Estimates for ideal, clean interfaces

formula, functional, remark, work of separation [J/m²]
L21 Co₂FeAl(110)/perovskite LaLuO₃(100), ML-estimated r2SCAN+rVV10, this method failed a lab check: work of separation, 1.57
MAX-phase V₂GaC(0001)/tetragonal Ti₂N(110), ML-estimated r2SCAN+rVV10, -, 3.88